Machine-learning estimates, not calculations

[ML-estimated HSE06] monoclinic HfO2, 1NN complex of the Si-on-Hf substitution with the Na interstitial: reaction energy gain for Si_Hf(0) + Na_i(+1) → Si_Hf–Na_i(+1) = 0.88 eV